Estimated by a model fitted to DFT

* polar orthorhombic HfO2, Fe in interstitial configuration [0]: ML-predicted HSE06 migration barrier 1.81 eV
* GaP [F-43m], migration of interstitial bromine, zinc-blende, charge +1: ML-HSE06 long-range migration barrier 1.31 eV